Surrogate-model predictions

compound  case  functional  association energy (energy released on pairing) for (La(Al)–v(Al))[2-] from La(Al)[0] + v(Al)[2-] [eV]
w-AlN  pair made of a lanthanum atom occupying an aluminum lattice site and a missing aluminum atom  estimated HSE06  0.95